# A fitted model's guesses for possibly hypothetical materials

Compound, Theory, Remark, W_sep [J m-2]
Cr(110) on PtCoO2(01−12) (delafossite structure), ML-r²SCAN+rVV10, this method failed a lab check, 3.60
CuPd(110)/Ti-terminated TiB2(0001) interface, ML-r²SCAN+rVV10, this method failed a lab check, 4.99
Ta(110)/WO2(111) interface, ML-r²SCAN+rVV10, this method failed a lab check, 3.05
Co(0001) on VC(001) (rock salt structure), ML-r²SCAN+rVV10, this method failed a lab check, 3.18
Cu(001)/MoC(10−10) interface, ML-r²SCAN+rVV10, this method failed a lab check, 3.73
V(110)/LiTaO3(11−20) interface, ML-r²SCAN+rVV10, this method failed a lab check, 2.81
Pt(111)/WSi2(101) interface, ML-r²SCAN+rVV10, this method failed a lab check, 4.45
CuPd(110)/CaMoO4(112) interface, ML-r²SCAN+rVV10, this method failed a lab check, 0.77
Bi(0001) on VC(110) (rock salt structure), ML-r²SCAN+rVV10, this method failed a lab check, 1.52
Ca(111)/BaO-terminated BaZrO3(001) interface, ML-r²SCAN+rVV10, this method failed a lab check, 0.79
Na(110)/anatase-type TiO2(001) interface, ML-r²SCAN+rVV10, this method failed a lab check, 1.29
Nb(110)/ZnTiO3(10−14) interface, ML-r²SCAN+rVV10, this method failed a lab check, 2.41
Pd(001)/BaO-terminated BaSnO3(001) interface, ML-r²SCAN+rVV10, this method failed a lab check, 0.99
Li(110)/rutile-type TiO2(100) interface, ML-r²SCAN+rVV10, this method failed a lab check, 1.78
Tl(0001)/Sr2TiO4(001) interface, ML-r²SCAN+rVV10, this method failed a lab check, 0.56
Sb(0001) on KBr(001) (rock salt structure), ML-r²SCAN+rVV10, this method failed a lab check, 0.20
NiAl(110)/LaInO3(001) interface, ML-r²SCAN+rVV10, this method failed a lab check, 1.85
Ta(110)/ReO3(110) interface, ML-r²SCAN+rVV10, this method failed a lab check, 4.11
Cu(111)/MgO(110) interface, ML-r²SCAN+rVV10, this method failed a lab check, 1.75
K(110) on RuB2(210) (ruthenium diboride structure), ML-r²SCAN+rVV10, this method failed a lab check, 1.48
W(110)/ZrSiO4(101) interface, ML-r²SCAN+rVV10, this method failed a lab check, 1.67
Ca(001) on LaB6(111) (calcium hexaboride structure), ML-r²SCAN+rVV10, this method failed a lab check, 1.38
Cu(001)/Ta2C(01−12) interface, ML-r²SCAN+rVV10, this method failed a lab check, 3.53
CuAu(101)/S-terminated Ti2SC(0001) interface, ML-r²SCAN+rVV10, this method failed a lab check, 1.58